Neural-network predictions for real and hypothetical materials

We ran ML-r2SCAN+rVV10 on Ca5Zn3 [P63/mcm] and found that its stiffness coefficient c33 is 42 GPa.
When the strontium zinc sulfide SrZnS₂ [P2₁/c] is calculated with ML-DFT-r2SCAN, the stiffness coefficient c33 is 83 GPa.
When intermetallic Ba₁₄InGa [P4/mmm] is calculated with ML-DFT-r2SCAN, the stiffness coefficient c33 is 17 GPa.
We ran ML-DFT-r2SCAN on Hf6Mn2Al9Co [P63/mmc] and found that its stiffness coefficient c33 is 247 GPa.
When NiCo3Al2 [P4/mmm] is calculated with ML-DFT-r2SCAN, the stiffness coefficient c33 is 284 GPa.
When the indium oxide In₃O₂ [Fdd2] is calculated with ML-r2SCAN+rVV10, the stiffness coefficient c33 is 79 GPa.
When intermetallic Zn₃NiPd₂Ga₃ [P6̄2m] is calculated with ML-DFT-r2SCAN, the stiffness coefficient c33 is 151 GPa.
When Y7Ta3Si2Ru10Rh [I-4m2] is calculated with ML-DFT-r2SCAN, the stiffness coefficient c33 is 244 GPa.